# Estimates from a network trained on simulations for materials that may not exist

With ML-r2SCAN meta-GGA, we obtain for TlPu(NO3)2 (C2/c) a cohesive energy of 4.51 eV per atom. Calculations on amorphous Co54Na27Ti19 oxide with ML-r2SCAN+rVV10 (remark: a learned potential made the glass) yield an average number of nearest neighbors per cation of 4.94. Calculations on MgTi₄O₈ (F4̄3m) with ML-r2SCAN+U yield a largest phonon DOS gap of 14 cm⁻¹. With ML-r2SCAN meta-GGA, we obtain for Ti₃Mn₂Rh (P4/mmm) a ħω_p (intraband, unscreened) of 3.91 eV. Calculations on Y₃IrAu₂ (P4/mmm) with ML-r2SCAN meta-GGA yield an interband ε2 at 1.5 eV of 8.6. Calculations on AgAl₃As₂Se₂ (P4̄m2) with ML-r2SCAN + spin-orbit coupling yield a linear spin-splitting coefficient for holes of 0.0910 eV Å. Calculations on Rb₉Tl₃Ir₄I₆F₁₈ (P2₁/c) with ML-r2SCAN shifted to the HSE06 gap + spin-orbit coupling yield a long-wavelength birefringence of 0.113. With ML-r2SCAN+rVV10, we obtain for BaSbO₃H (Pca2₁) a ρ of 5.34 g cm⁻³. With ML-r2SCAN meta-GGA, we obtain for Sn₂Mn₇Ga₂ (I4/mcm) a visible transmittance T_vis at a film thickness of 10 nm of 26.6 %. Calculations on Rb2V2Fe4CO14 (P21/m) with ML-HSE06 hybrid DFT yield an estimated lowest direct bandgap of 3.23 eV. With ML-r2SCAN meta-GGA, we obtain for RbHN3O2 (P21/c) an average ħω_LO of 25.4 meV. With ML-r2SCAN meta-GGA, we obtain for Cs₅Mg₂ZrMo₄AsO₂₀ (Pm) a valence-band density-of-states effective mass of 13.2 mₑ. Calculations on Lu4HfC4Br2N10 (Cmmm) with ML-HSE06 hybrid DFT yield an estimated lowest direct bandgap of 3.65 eV. Calculations on Mn₃P₂S (Immm) with ML-r2SCAN meta-GGA yield an optical reflectivity R at 633 nm of 48.9 %. With ML-r2SCAN+U and HSE06, we obtain for Ag₂CdCoF₆ (P2₁/c) a refractive index n of 1.640. Calculations on Dy₃RhIr₂Ga₂Sn (Amm2) with ML-r2SCAN meta-GGA yield an optical reflectivity R at 650 nm of 48.2 %. With ML-r2SCAN+U+rVV10, we obtain for NH4Li3O7 (P-1) an E of 42.7 GPa. Calculations on Cs₂Pt(IO₃)₆ (R3̄) (at 300 kelvin) with ML-r2SCAN meta-GGA yield a v_median of heat-carrying phonons of 1.67 km/s. With ML-r2SCAN + spin-orbit coupling, we obtain for CaSnSeO6 (P-31c) a spin-orbit-induced spin splitting in the conduction band of 0.0 meV. With ML-r2SCAN meta-GGA, we obtain for SrTi₂Ir₂ (I422) a ZPE of 28.2 meV/atom. Calculations on Ti₆ZnIn₂Ga₅Fe (Pmm2) with ML-r2SCAN meta-GGA yield a lowest bare plasma energy over all polarisations of 1.59 eV. With ML-HSE06 hybrid DFT, we obtain for Sr₂CuAuGe₂ (P3) an estimated band gap in the presence of spin-orbit coupling of 0.00 eV. Calculations on DyP₅ (P2₁/m) with ML-r2SCAN meta-GGA (remark: 4f levels left out) yield a band gap pressure coefficient of -20 meV/GPa. With ML-r2SCAN meta-GGA, we obtain for AcMnTeO6 (P-31c) an energy separation to the next valence band of the same spin of 0.011 eV.